Task: estimate the ML-r2SCAN result for KRa₂Nb₃O₁₀ [P4/mmm, No. 123].
Answer: electron effective mass 0.43 m₀

Task: estimate the ML-r2SCAN result for BiZnAlS₄ [P4/nnc, No. 126] (remark: without LO-TO splitting).
Answer: highest phonon wavenumber at q = 0 (without LO–TO splitting) 470 cm-1

Task: estimate the ML-HSE06 + SOC result for the junction between Al₀.₉₃₇₅Ga₀.₀₆₂₅As and In₀.₁₂₅Al₀.₈₇₅As₀.₃₇₅Sb₀.₆₂₅, coherently strained to (110)-oriented GaAs (remark: this method failed a lab check).
Answer: Ec(second layer) - Ec(first layer) -0.25 eV

Q: What does ML-r2SCAN+rVV10 give for RbTl2Ni2Ag [I4/mmm]?
A: The shear modulus G is 16.0 GPa.